ML-HSE06 with spin–orbit coupling predicts that In0.1875Ga0.8125As0.25Sb0.75/InP on InP(001) has a predicted band gap Eg of the second layer of 1.38 eV.